Properties predicted by machine learning for known or invented materials (not first-principles results):

ML-DFT (r2SCAN) run on IrSbZn₂ (#12) finished: phonon-limited resistivity at 300 K = 45.6 μΩ cm
ML-DFT (r2SCAN) run on BaPtSb₂Zn (#53), pair of Pt_Zn and Zn_Pt antisite defects, charge: 0 finished: energy to exchange two nearby atoms = 1.02 eV
ML-r²SCAN+rVV10 with HSE06 band edges run on monolayer ZrSe2 on RhTe2 (remark: this method failed a lab check) finished: electron barrier = 0.27 eV
ML-r²SCAN with HSE06's shift run on amorphous Ta42Bi33Ge25 oxynitride with 50% N (remark: a learned potential made the glass; this method failed a lab check) finished: predicted Tauc gap = 2.93 eV